compound, space group, method, result
Cs21Ir7NF45, C2/m, ML-DFT-r2SCAN, electron density of states mass 16.2 m_e
VRh₆S₅, Cmmm, ML-DFT-r2SCAN, interband ε2 (0.75 eV) 33.2
SrNiPtO4, Imma, ML-r2SCAN+U and HSE06, strongest infrared line 494 cm-1
EuPb2Br6, P-31m, ML-r2SCAN+rVV10, hole density of states mass 17.0 m_e
NaCu3Mn4Mo12, Im-3, ML-r2SCAN+U, lowest plasmon 12.4 eV
Y₅Ir₂Te₂, Cmce, ML-DFT-r2SCAN, unscreened plasma energy of free electrons 1.65 eV
Ni6Co5Si, I-42m, ML-DFT-r2SCAN, elastic constant (C12) 156 GPa
La₂In₅Al₃, P-4m2, ML-DFT-r2SCAN, highest plasma frequency 4.19 eV